# Surrogate-model predictions for known or invented materials (not first-principles results)

- Gd₃NbO₇ (Pnma, no. 62): ML-r²SCAN vibrational free energy (200 K) 45 meV/atom
- Cs₉SiGe₂Se₉ (Cmmm, no. 65): ML-r2SCAN+rVV10 vibrational free energy (200 K) -27 meV/atom
- NiMn(TeO3)2 (C2): ML-r2SCAN+U vibrational free energy (200 K) 45 meV/atom
- Ti6Mn9Ge3C4 (P4/mmm): ML-r²SCAN vibrational free energy (200 K) 38 meV/atom
- Tl₃MoF₇ (Cm, no. 8): ML-r2SCAN+U vibrational free energy (200 K) 2 meV/atom
- Y₁₀(O₂)(SiO₄)₆ (P-1, no. 2): ML-r²SCAN vibrational free energy (200 K) 68 meV/atom
- LaVO4 (P2/c): ML-r²SCAN vibrational free energy (200 K) 57 meV/atom
- Sc₃Cr₄F₂₃ (Cmcm, no. 63): ML-r2SCAN+U vibrational free energy (200 K) 44 meV/atom
- Ba₂Na₂LaGdF₁₂ (I-4m2, no. 119): ML-r²SCAN vibrational free energy (200 K) 20 meV/atom
- CdSc₂S₄ (Fd-3m, no. 227): ML-r²SCAN vibrational free energy (200 K) 21 meV/atom
- Sr₂Al₂SiO₇ (P2₁, no. 4): ML-r²SCAN vibrational free energy (200 K) 71 meV/atom
- RbLiCl2 (P4/nmm): ML-r2SCAN+rVV10 vibrational free energy (200 K) 1 meV/atom
- AlTiTaO6 (P-31c): ML-r²SCAN vibrational free energy (200 K) 70 meV/atom
- yttrium bromide (P6₃/m, no. 176): ML-r2SCAN+rVV10 vibrational free energy (200 K) -12 meV/atom
- LiNp₂Cr₄Ga₂F₂₀ (P-6m2, no. 187): ML-r²SCAN vibrational free energy (200 K) 34 meV/atom
- TaCo2 (P63/mmc): ML-r²SCAN vibrational free energy (200 K) 10 meV/atom
- Rb₂NaHoF₆ (I4/m, no. 87): ML-r²SCAN vibrational free energy (200 K) 8 meV/atom
- BiZnCrO5 (P21/c): ML-r²SCAN vibrational free energy (200 K) 48 meV/atom
- La₃FeAlO₇ (P6₃, no. 173): ML-r²SCAN vibrational free energy (200 K) 44 meV/atom
- TiVCo3Se2S4 (P212121): ML-r²SCAN vibrational free energy (200 K) 24 meV/atom
- Sr₂PdH₄ (Pnma, no. 62): ML-r²SCAN vibrational free energy (200 K) 78 meV/atom
- K2Zn2CrGaF12 (P321): ML-r2SCAN+U vibrational free energy (200 K) 33 meV/atom
- Li₂TeS₃ (Cc, no. 9): ML-r²SCAN vibrational free energy (200 K) 19 meV/atom
- Sr3PtSe2 (P4/m): ML-r2SCAN+rVV10 vibrational free energy (200 K) -16 meV/atom